Estimated by a model fitted to DFT

Within ML-r2SCAN+rVV10, CoAl(110) in contact with Sn-terminated 211 MAX-structured Zr₂SnC(0001) (remark: this method has passed no lab check, and failed one on pairs that react) is found to have an interface separation energy of 2.88 J m⁻².
D0a TaNi₃(010) on top of orthorhombic CaCl₂(010) was studied in ML-r2SCAN+rVV10 (remark: this method failed a lab check: work of separation), where its work of separation per unit area equals 0.95 J m⁻².
tetragonal InGaAs₂(100) [zincblende (110)] on top of tetragonal PtS(101) was studied in ML-r2SCAN+rVV10, where its work of separation per unit area equals 1.17 J m⁻².
cubic AlAs(110) on top of sulvanite-type Cu₃TaTe₄(110) was studied in ML-r2SCAN+rVV10, where its work of separation per unit area equals 0.72 J m⁻².